Machine-learning estimates, not calculations

According to ML-predicted HSE06, Mg occupying one Hf site directly beside one Cr atom in an interstitial position in monoclinic HfO2 (space group P21/c) (remark: shallow levels aren't counted) has a transition level above valence band (-2/-3) of 5.48 eV.

According to ML-predicted HSE06, substitutional Nb on the Ga sublattice paired with interstitial F in α-GaN (remark: shallow levels aren't counted) has a 0/-1 thermodynamic level (from VBM) of 3.07 eV.

According to estimated HSE06, a complex of a C_i interstitial and a Li atom at an interstitial site in α-quartz SiO2 (space group P3221) (remark: shallow levels aren't counted) has a thermodynamic charge transition level (0/-1) from the valence band of 4.4 eV.